# ML estimates

Calculations on In0.3125Al0.6875P/In0.125Ga0.875As on GaAs(001) with ML-HSE06 with spin–orbit coupling (remark: this method failed a lab check) yield a conduction-band offset (second layer minus the first layer) of -0.14 eV.
Calculations on the MgS/In0.25Al0.25Ga0.5As0.3125P0.6875 heterojunction grown on In0.6875Ga0.3125P(001) with ML-HSE06 with spin–orbit coupling (remark: this method failed a lab check) yield a conduction-band offset (second layer minus the first layer) of -0.33 eV.
With ML-HSE06 with spin–orbit coupling, we obtain for the ZnO/In0.125Al0.4375Ga0.4375N heterojunction grown on GaN(10−10) (remark: this method failed a lab check) a conduction-band offset (second layer minus the first layer) of 0.45 eV.
With ML-HSE06 with spin–orbit coupling, we obtain for the Al0.5625Ga0.4375As/GaAs0.75P0.125Sb0.125 heterojunction grown on GaAs(110) (remark: this method failed a lab check) a conduction-band offset (second layer minus the first layer) of -0.27 eV.
Calculations on the In0.25Ga0.75P/In0.875Al0.125P heterojunction grown on AlAs0.25P0.75(001) with ML-HSE06 with spin–orbit coupling (remark: this method failed a lab check) yield a conduction-band offset (second layer minus the first layer) of -0.33 eV.
With ML-HSE06 with spin–orbit coupling, we obtain for the In0.4375Al0.5625As0.25P0.75/Al0.3125Ga0.6875As0.75P0.25 heterojunction grown on GaSb(001) (remark: this method failed a lab check) a conduction-band offset (second layer minus the first layer) of -0.19 eV.
Calculations on MgS0.75Se0.125Te0.125/Hg0.125Zn0.875S0.6875Se0.3125 on AlAs0.55Sb0.45(001) with ML-HSE06 with spin–orbit coupling (remark: this method failed a lab check) yield a conduction-band offset (second layer minus the first layer) of -0.93 eV.
With ML-HSE06 with spin–orbit coupling, we obtain for GaAs/Cd0.125Mg0.875S0.625Se0.375 on ZnSe(001) (remark: this method failed a lab check) a conduction-band offset (second layer minus the first layer) of 0.28 eV.
Calculations on In0.125Ga0.875Sb/GaAs0.5625P0.4375 on InP(001) with ML-HSE06 with spin–orbit coupling (remark: this method failed a lab check) yield a conduction-band offset (second layer minus the first layer) of -0.33 eV.
With ML-HSE06 with spin–orbit coupling, we obtain for the CdSe/Zn0.625Cd0.375Se0.375Te0.625 heterojunction grown on InAs(001) (remark: this method failed a lab check) a conduction-band offset (second layer minus the first layer) of 0.70 eV.
With ML-HSE06 with spin–orbit coupling, we obtain for the ZnS0.875Se0.125/GaAs0.1875P0.8125 heterojunction grown on AlP(110) (remark: this method failed a lab check) a conduction-band offset (second layer minus the first layer) of 0.11 eV.
With ML-HSE06 with spin–orbit coupling, we obtain for the GaP/AlAs heterojunction grown on GaAs(110) (remark: this method failed a lab check) a conduction-band offset (second layer minus the first layer) of -0.02 eV.
With ML-HSE06 with spin–orbit coupling, we obtain for In0.5625Ga0.4375As/In0.4375Al0.5625As0.5625P0.4375 on InP(110) (remark: this method failed a lab check) a conduction-band offset (second layer minus the first layer) of 0.67 eV.
With ML-HSE06 with spin–orbit coupling, we obtain for the CdS0.3125Se0.625Te0.0625/In0.5625Al0.4375As heterojunction grown on InP(001) (remark: this method failed a lab check) a conduction-band offset (second layer minus the first layer) of 0.50 eV.
Calculations on the In0.5625Al0.4375As/GaAs0.5Sb0.5 heterojunction grown on AlSb(001) with ML-HSE06 with spin–orbit coupling (remark: this method failed a lab check) yield a conduction-band offset (second layer minus the first layer) of -0.09 eV.
Calculations on the Al0.5625Ga0.4375As0.6875P0.3125/GaAs0.9375Sb0.0625 heterojunction grown on InP(001) with ML-HSE06 with spin–orbit coupling (remark: this method failed a lab check) yield a conduction-band offset (second layer minus the first layer) of -0.39 eV.